Approximate values: calculated results with some random noise added.

With exchange and correlation described by approximate HSE06, the pair binding energy (neutral defects, energy released on pairing) for a vacancy of Se next to interstitial H in zinc-blende ZnSe (F-43m) is 1.82 eV.
As for the vacancy adjacent to an interstitial oxygen atom in silicon-I, the pair binding energy (neutral defects, energy released on pairing) with approximate HSE06 comes out at 1.73 eV.
For aluminum-site gallium adjacent to nitrogen-site oxygen in w-aluminum nitride, the approximate HSE06 pair binding energy (neutral defects, energy released on pairing) is 0.45 eV.
Checked the approximate HSE06 pair binding energy (neutral defects, energy released on pairing) for a silicon antisite on the nitrogen site adjacent to an interstitial hydrogen atom in beta-silicon nitride and got about 3.54 eV.
Method: approximate HSE06; property: pair binding energy (neutral defects, energy released on pairing); structure: oxygen-site fluorine adjacent to aluminum-site zirconium in sapphire (aluminium oxide); value: 1.3 eV.
For the pair binding energy (neutral defects, energy released on pairing) for carbon-site sulfur adjacent to a silicon antisite on the carbon site in 4H-silicon carbide, the approximate HSE06 value is -0.02 eV.
Modelling F on O's site next to interstitial O in hexagonal La2O3 (P-3m1) (remark: the host may rearrange around F_O–O_i(0); a level of F_O(0) may be missing) with approximate HSE06, one finds that the pair binding energy (neutral defects, energy released on pairing) is 2.7 eV.
Using approximate HSE06, we find that the pair binding energy (neutral defects, energy released on pairing) for hafnium-site gallium adjacent to zirconium-site yttrium in HZO (No. 7, long-range-ordered alloy) is 1.71 eV.
As for substitutional selenium adjacent to an interstitial nitrogen atom in silicon-I, the pair binding energy (neutral defects, energy released on pairing) with approximate HSE06 comes out at 1.95 eV.
As for oxygen-site fluorine adjacent to a silicon antisite on the hafnium site in hafnon (hafnium orthosilicate), the pair binding energy (neutral defects, energy released on pairing) with approximate HSE06 comes out at 1.85 eV.
The predicted pair binding energy (neutral defects, energy released on pairing) for substitutional boron adjacent to an interstitial lithium atom in diamond cubic silicon, using approximate HSE06, is about 1.2 eV.
For a system consisting of silicon-site carbon adjacent to silicon-site germanium in alpha-quartz silicon dioxide, the approximate HSE06 pair binding energy (neutral defects, energy released on pairing) is 0.27 eV.
The predicted pair binding energy (neutral defects, energy released on pairing) for boron-site magnesium adjacent to a nitrogen antisite on the boron site in h-boron nitride, using approximate HSE06, is about 2.02 eV.
Using approximate HSE06, we find that the pair binding energy (neutral defects, energy released on pairing) for substitutional silicon adjacent to substitutional silicon in diamond-cubic germanium is about 0.13 eV.
